{"compound": "ordered Cs1.5K1.5OF2", "space_group": "Imm2", "method": "ML-HSE06", "predicted band gap [eV]": 3.46}
{"compound": "amorphous Hf74Si26 oxynitride with 10% N", "method": "ML-r2SCAN+rVV10", "remark": "a learned potential made the glass", "dens. [g/cm3]": 7.74}
{"compound": "LaPd5", "space_group": "P6/mmm", "method": "ML-PBEsol+SOC", "intrinsic resistivity at 300 K [μΩ-cm]": 43.5}
{"compound": "GaRhSr2", "space_group": "R3m", "method": "ML-r2SCAN+rVV10", "predicted band gap [eV]": 0.00}
{"compound": "AtCd2I3(001) surface", "space_group": "Cm", "method": "ML-r2SCAN+rVV10", "E_surf [J m-2]": 0.12}
{"compound": "In contact on c-BN(110)", "method": "ML-r2SCAN with HSE06 band edges", "remark": "this method failed a lab check", "n-SBH [eV]": 2.02}
{"compound": "Ta5Mo2", "space_group": "R-3m", "system": "(10-10) surface", "method": "ML-r²SCAN", "vacuum work function [eV]": 4.09}
{"compound": "BiNaSe2", "space_group": "R-3m", "method": "ML-r²SCAN", "remark": "without LO-TO splitting", "highest Γ-point phonon frequency [cm-1]": 178}